Surrogate-model predictions

surrogate r2SCAN meta-GGA run on 3C-silicon carbide (F-43m), diffusion of the Li_Si-v_Si complex, +1 charge state finished: migration barrier = 4.71 eV